Formula  Space group  Theory  Result
Zn9Y3Si2  No. 71  ML-DFT-r2SCAN  predicted E_gap 0.00 eV
Al4Co2Fe  No. 107  ML-DFT-r2SCAN  ρ(300 K) 11.4 micro-ohm cm